Approximate values: calculated results with some random noise added.

Checked the approximate r2SCAN metastable transition level above valence band (+2/+1) for C on O's site next to Mg on Zr's site in monoclinic ZrO2 (P21/c) and got 2.67 eV.
Entry for the F–Ge complex (F_O–Ge_Al) in α-aluminum(III) oxide (R-3c, #167): approximate r2SCAN metastable transition level above valence band (+2/+1) = about 3.62 eV.
The transition level below conduction band (-2/-4) obtained with approximate HSE06 for Sr on Hf's site next to a vacancy of O in HfZrO4 (Pc, an ordered alloy) is about 0.2 eV.
The approximate HSE06 value of the binding energy (positive if they attract) (Fermi level at the valence band's top) for the F–Sc complex (F_C–Sc_Si) in 4H-carborundum is about 1.9 eV.
Checked the approximate r2SCAN segregation energy (from the interior of Al0.25Ga0.75As) for Sb_As at the Al0.25Ga0.75As/GaAs(001) interface (impurity sheet density 0.78×10¹⁴ cm⁻²) and got about -0.02 eV.
The migration barrier (in all three dimensions) for diffusion of interstitial Au in zinc-blende boron monoarsenide (q = +1), according to approximate HSE06, is 0.02 eV.
The approximate r2SCAN+rVV10 prediction for the work of separation of AgGaS2(101) [I-42d] with a SiGe(110) [F-43m] overlayer is 1.2 J/m².
Going by approximate r2SCAN, the lowest energy found relative to the nearest pair (charge +1, 4.52 Å apart) for the La–vacancy complex (La_Hf–V_O) in monoclinic hafnium(IV) oxide (P2_1/c, #14) should be 1.0 eV.
Question: For the Hg0.3125Zn0.375Cd0.3125Se/MgSe heterojunction, coherently strained to (001)-oriented InP, what is the hole barrier from the first layer into the second in approximate HSE06 + SOC? Answer: about 1.20 eV.
As for La2O3(0001) [P-3m1] on top of Zn3Mo2O9(001) [P2_1/m], the conduction offset (film less substrate) with approximate r2SCAN+rVV10 with HSE06 band edges comes out at about 1.7 eV.
Method: approximate r2SCAN+rVV10 with HSE06 band edges; property: valence offset (film less substrate); structure: Pnma GeSe(001) on F-43m AlP(110); value: about 0.9 eV.
Modelling tellurium occupying germanium or silicon sites at the interface of silicon grown on (001)-oriented Si0.75Ge0.25 (impurity sheet density 1.66×10¹⁴ cm⁻²) (remark: the alloy is an ordered stand-in) with approximate HSE06, one finds that the segregation energy (from the interior of Si0.75Ge0.25) is about -0.09 eV.
Approximate r2SCAN binding energy (positive if they attract) (v_C(+2) + H_i(+1) → v_C–H_i(+3)) for the vacancy–H complex (V_C–H_i) in 3C-carborundum (F-43m, #216) (remark: the atom fills the vacancy): about 1.1 eV.
